Neural-network predictions.

formula  symmetry  functional  bulk modulus [GPa]
LaPr3Ga12Rh4  No. 63  ML-DFT-r2SCAN  105
LiCo2Al5  P4/mmm  ML-DFT-r2SCAN  112